# Predictions of a model fitted to DFT for known or invented materials (not simulated directly)

amorphous NiAl (atomic ratio Ni:Al = 70:30)
functional: ML-r2SCAN meta-GGA
remark: a learned potential made the glass
formation energy: -0.32 eV/atom

amorphous Ni45Ta20H21O14 at 1.629 g/cm³
functional: ML-r2SCAN+rVV10
remark: a learned potential made the glass
formation energy: -0.45 eV/atom

amorphous In-Sn-Zn-O (cation ratio In:Sn:Zn = 41:34:25)
functional: ML-r2SCAN+rVV10
remark: a learned potential made the glass
formation energy: -1.73 eV/atom

amorphous La52Si31Fe17 oxide
functional: ML-r2SCAN+rVV10
remark: a learned potential made the glass
formation energy: -3.35 eV/atom